Estimates, from a fitted model

Columns: ML-estimated thermal conductivity [W m⁻¹ K⁻¹]; ML-estimated θ_D [K]
AgLa5S8 is 1.3 279
KBe4As3 [R-3m, No. 166] is 7.1 378
HfGaO3 is 6.5 420
RbLa0.5Al0.5SiO4 is 1.5 427
BeSiP2 is 65 657
Gd2Sb0.15N0.85 is 5.0 257
Nb2PdS6 is 13 269
Cs4Ti2AsO4F9 is 0.8 215
Ho2Mo3Al4 is 18 361
YCdSb is 7.0 245
BiPSe4 is 1.0 162
AlBr3F6 is 1.5 210
TlBTe3 is 0.77 132
Rb2AgInCl6 is 0.69 184
NbTl3Se4 [I-43m, No. 217] is 0.33 116
LaSi2HO6 is 2.5 475
SmSb0.76Te1.24 is 10 220
Yb3Y5O12 [Ia-3d, No. 230] is 5.5 444
BaTl2GeSe6 is 0.37 159
Zr5Fe9NiGe6 is 4.1 424
InGe2HO6 is 5.4 417
CuCr1.69Sn0.31S4 is 1.8 329
ordered Rb0.5Li1.5O is 2.9 425
SrZnCO4 is 1.7 376
Ca4Br6O is 1.0 206
AgAsO2 is 1.2 228
Gd0.92Pr0.08F3 is 2.8 346
CrSn0.25Ge0.75Se3 is 1.5 232
AgCl6Cs2Sc is 0.53 188
Na2ZnHgPSe5 is 0.44 181
Ca2YbBi2 is 1.6 181
Os0.9718Ru0.0512O is 31 353